Machine-learning estimates, not calculations

[ML-estimated r²SCAN+rVV10] Pnma HfSi(210) on Cmcm ScSi(001): work of separation = 2.09 J/m²
[ML-estimated r²SCAN+rVV10] R-3m PdCoO2(0001) on Pm-3m ScRh3(111): work of separation = 5.03 J/m²
[ML-estimated r²SCAN+rVV10] rhombohedral Y₆WO₁₂(011̄2)/rhombohedral MgCN₂(011̄2) interface: work of separation = 1 J/m²
[ML-estimated r²SCAN+rVV10] rhombohedral RbTmS₂(101̄4)/rhombohedral RbYS₂(101̄4) interface: work of separation = 1.05 J/m²
[ML-estimated r²SCAN+rVV10] cubic HfN(100)/rhombohedral Bi₂Te₃(0001) interface (remark: this method failed a lab check: work of separation): work of separation = 1.03 J/m²
[ML-estimated r²SCAN+rVV10] L12 VIr₃(110)/trigonal MgCl₂(0001) interface (remark: this method failed a lab check: work of separation): work of separation = 0.39 J/m²
[ML-estimated r²SCAN+rVV10] α-V₂C(010)/β′-TaRu(101) interface: work of separation = 4.62 J/m²
[ML-estimated r²SCAN+rVV10] monoclinic NbSb₂(101̄)/bcc Li(100) interface: work of separation = 1.85 J/m²
[ML-estimated r²SCAN+rVV10] monoclinic Ir₄Si₅(100)/post-perovskite CaPtO₃(010) interface (remark: this method failed a lab check: work of separation): work of separation = 1.42 J/m²
[ML-estimated r²SCAN+rVV10] Fm-3m Pt(100) on Pm-3m ScAl3(111): work of separation = 5.21 J/m²
[ML-estimated r²SCAN+rVV10] cubic Ta₃Al₂C(100)/pyrochlore Bi₂Ru₂O₇(100) interface: work of separation = 4.21 J/m²
[ML-estimated r²SCAN+rVV10] P4/mbm V3B2(110) on Cmcm NiB(111): work of separation = 5.06 J/m²